Estimates, from a fitted model

Columns: ML-estimated band gap [electronvolts]; ML-estimated volume per atom [Å³]; ML-estimated bulk modulus [GPa]; ML-estimated formation enthalpy per atom [eV/atom]; ML-estimated shear modulus [gigapascals]
CGeO$_{4}$ = 6.1 12.7 31.7 -1.68 23.0
Ga$_{5.2}$Zn$_{0.8}$Te$_{10}$Pb = 1.0 32 30.9 -0.47 16.1
Sn$_{0.6}$Si$_{0.4}$Se = 1.1 26 37.6 -0.44 16.2
Tb$_{3}$Al$_{3}$Fe$_{4}$SeO$_{14}$ = 2.1 12.0 149 -2.78 60
B$_{0.5}$Ga$_{0.5}$N = 4.8 8.8 251 -0.90 164
RbZn4In5Te12 = 1.5 33 25.7 -0.53 14.4
Eu$_{3}$Bi$_{2}$O$_{7}$ = 2.4 15.7 101 -2.61 43.9
rhombohedral LiV$_{0.3}$Nb$_{0.7}$O$_{3}$ (#148) = 3.1 10.7 94 -2.68 51
ErTeBrO$_{3}$ = 3.9 19.3 45.6 -2.30 20.1
LaZn2.25Be0.75P3 = 0.55 19.0 75 -0.75 45.6
GdSCl = 3.4 24 61 -2.48 26.8
Lu$_{0.48}$Yb$_{0.52}$NbO$_{4}$ = 4.7 11.9 174 -3.42 72
Tl$_{2}$S$_{0.8}$Se$_{0.2}$ = 0.8 30 18.1 -0.32 8.4
CuS2O4.95As0.05 = 2.7 14.2 19.6 -1.16 11.1
Mn$_{0.92}$Zn$_{0.08}$SiN$_{2}$ = 3.7 10.9 185 -1.03 93
zinc nitride fluoride = 3.3 13.1 104 -1.15 40.7
Sm$_{6}$CoGe$_{1.96}$Sn$_{0.04}$S$_{14}$ = 1.9 22 67 -1.72 30.3
Ba$_{3.57}$Ce$_{0.43}$Bi$_{3}$ = 0.28 42 30.2 -1.10 15.8
orthorhombic ErScO$_{3}$ (#62) = 5.9 12.1 177 -3.94 91
ScMn2PO6 = 4.0 11.5 124 -2.81 56
Pd$_{0.25}$Cu$_{0.75}$F$_{2}$ = 3.0 12.2 67 -1.80 24.5
Cu$_{3}$As$_{7}$O$_{19}$ = 2.4 10.4 113 -1.23 60
Ba2CuSO6 = 2.8 14.6 66 -2.33 31.0
Cs$_{0.94}$K$_{0.06}$Ce$_{2}$Br$_{7}$ = 3.5 35 17.5 -2.25 8.8
NaInSe$_{1.32}$S$_{0.68}$ = 2.6 23 41.9 -1.00 23.3
cubic Al$_{0.6}$Si$_{0.4}$ (#227) = 0.74 18.9 81 -0.03 41.4
Cu$_{2}$NiSn$_{0.9}$Ge$_{0.1}$Se$_{4}$ = 1.1 22 61 -0.33 22.5
cubic Fe$_{0.84}$Zn$_{0.16}$O (#225) = 2.0 10.4 159 -1.53 52
CsEuGeS$_{4}$ = 1.8 28 24.9 -1.40 12.3
CaMo$_{0.94}$W$_{0.06}$O$_{4}$ = 4.4 13.0 81 -2.68 37.6
trigonal Cu$_{0.25}$Ba$_{0.75}$O$_{2}$H$_{2}$ (#164) = 3.0 11.2 41.0 -1.73 20.6
Si$_{3}$NiP$_{3}$ = 1.1 16.6 103 -0.35 66